{"compound": "bilayer of Nb2AgS4", "method": "ML-r2SCAN+rVV10", "remark": "this method failed a lab check", "W_sep [J/m²]": 0.406}
{"compound": "Ba1 Se3 Zn2", "space_group": "Imm2, #44", "system": "temperature: 300", "method": "ML-r2SCAN+rVV10", "isotopically pure average lattice thermal conductivity at 300 K (r2SCAN, BTE) [W/m·K]": 1.60}
{"compound": "GaAs–In0.8125Al0.0625Ga0.125As0.5P0.5 heterointerface grown on AlAs0.4375P0.5625(001)", "method": "ML-HSE06 with spin–orbit coupling", "remark": "this method failed a lab check", "conduction band step from GaAs to In0.8125Al0.0625Ga0.125As0.5P0.5 [eV]": -0.33}
{"compound": "InGaAs (62.5% In)–Al0.75Ga0.25As0.9375Sb0.0625 heterointerface grown on GaAs(001)", "method": "ML-HSE06 with spin–orbit coupling", "remark": "this method failed a lab check", "conduction band step from In0.625Ga0.375As to Al0.75Ga0.25As0.9375Sb0.0625 [eV]": 0.71}
{"compound": "glassy 42.7B2O3-38.7SiO2-18.5Al2O3 (mol%)", "method": "ML-r2SCAN+rVV10", "remark": "a learned potential made the glass", "Young's modulus of elasticity [GPa]": 47.5}
{"compound": "PtTe on Si(110)", "method": "ML-r2SCAN with HSE06 band edges", "remark": "this method failed a lab check", "Schottky barrier height for electrons [eV]": 0.66}
{"compound": "Zn(H2NO4)2·2H2O", "space_group": "P2_1/c, #14", "method": "ML-r2SCAN+rVV10", "m_e* [m0]": 10.4}
{"compound": "Ag4 Au1 Ca4 In1", "space_group": "Immm, #71", "method": "ML-DFT (r2SCAN)", "plasma frequency [eV]": 3.98}
{"compound": "O1 S1 Sn1", "space_group": "P2_13, #198", "system": "(110) surface", "method": "ML-DFT (r2SCAN)", "IP [eV]": 6.72}
{"compound": "Bi2 Mg3 Te6", "space_group": "R-3m, #166", "system": "vacancy-mediated Te self-diffusion, path: the easiest", "method": "ML-r2SCAN+rVV10 on a learned potential's paths", "migration barrier [eV]": 1.29}
{"compound": "B4 Hf3", "space_group": "Immm, #71", "method": "ML-DFT (r2SCAN)", "average linear thermal expansivity at T = 300 K [×10⁻⁶ K⁻¹]": 5.4}
{"compound": "Al6 Mn5 Pt17", "space_group": "I4/mmm, #139", "method": "ML-DFT (r2SCAN)", "ΔE_f [eV/atom]": -0.83}
{"compound": "Be3 Si5 Y2", "space_group": "P-3m1, #164", "system": "V_Be^{0} defect, beryllium chemical potential at its upper limit", "method": "ML-DFT (r2SCAN)", "formation enthalpy [eV]": 0.27}
{"compound": "bilayer HgPHf3", "method": "ML-r2SCAN+rVV10", "remark": "this method failed a lab check", "W_sep [J/m²]": 0.419}
{"compound": "HfZn2 on Si (001), with segregated Mo", "method": "ML-DFT (r2SCAN)", "interfacial energy σ [J/m²]": 0.52}
{"compound": "glassy Ge47Ga19Se34", "method": "an ML model of a learned potential", "density (d) [g/cc]": 4.78}
{"compound": "orthorhombic YAlO3 (100) covered by orthorhombic Zn2SnO4 (010) [spinel (110)]", "method": "ML-r2SCAN+rVV10 with HSE06 band edges", "valence band step from YAlO3 to Zn2SnO4 [eV]": 0.87}
{"compound": "Cs3In2P3", "space_group": "P21/m", "method": "ML-hybrid DFT (HSE06)", "estimated band-gap energy [eV]": 1.86}
{"compound": "C1 Ti2", "space_group": "P-3m1, #164", "method": "ML-DFT (r2SCAN)", "average linear thermal expansivity at T = 300 K [×10⁻⁶ K⁻¹]": 5.7}
{"compound": "Al1 In5 Mn1", "space_group": "P4/mmm, #123", "method": "ML-DFT (r2SCAN)", "bulk elastic modulus [GPa]": 51.4}
{"compound": "Al2 Cu2 Si1 Ta1", "space_group": "Amm2, #38", "system": "(113) surface", "method": "ML-DFT (r2SCAN)", "specific surface energy [J/m²]": 1.79}
{"compound": "Ca2 Pd1 Rh1 Zn1", "space_group": "Imm2, #44", "system": "(031) surface", "method": "ML-DFT (r2SCAN)", "work function Φ [eV]": 3.08}
{"compound": "glassy 34.2Y2O3-65.8SiO2 (mol%)", "method": "ML-DFT (r2SCAN)", "remark": "a learned potential made the glass", "estimated electronic gap counting tail states [eV]": 4.62}
{"compound": "B2 C1 O6 Sb1", "space_group": "Cc, #9", "method": "ML-DFT (r2SCAN)", "isotopically pure average lattice thermal conductivity at 300 K (r2SCAN, BTE) [W/m·K]": 2.24}
{"compound": "glassy Zr42N42Ni8Si8", "method": "ML-DFT (r2SCAN)", "remark": "a learned potential made the glass", "mass per unit volume [g/cc]": 6.04}
{"compound": "BaSnO3/NaNbO3 on Sr0.5Pb0.5Hf0.5Sn0.5O3(001)", "method": "an ML model of a dielectric-dependent hybrid with spin–orbit coupling", "remark": "this method failed a lab check", "valence band step from NaNbO3 to BaSnO3 [eV]": -0.68}
{"compound": "Ta4CdCo5As7", "space_group": "I-4", "method": "ML-DFT (r2SCAN)", "estimated band-gap energy [eV]": 0.80}
{"compound": "As4 Cd2 Ge1 Sn1", "space_group": "I-4, #82", "method": "ML-r2SCAN+rVV10", "effective mass of holes [m0]": 0.33}
{"compound": "MgGeP2", "space_group": "I-42d", "system": "Al on Ge's site", "method": "ML-DD-RSH-CAM", "remark": "further charges may be stable", "(−1/0) CTL above the VBM [eV]": 0.13}
{"compound": "Mn5 Nb2 Ti3", "space_group": "R-3m, #166", "system": "(01-12) surface", "method": "an ML model of the study of adsorption in HSE06 (starting from r2SCAN's structures)", "E_ads of CO (HSE06) [eV]": -2.96}
{"compound": "Eu1 Na1 S2", "space_group": "R-3m, #166", "system": "Eu–Na exchange defect, charge: 0", "method": "ML-r2SCAN+rVV10", "formation energy of a close antisite pair [eV]": 0.63}
{"compound": "glassy 35.4Y2O3-37.5HfO2-23.6SrO-3.5Ta2O5 (mol%)", "method": "ML-r2SCAN+rVV10", "remark": "a learned potential made the glass", "per-atom formation energy [eV/atom]": -3.69}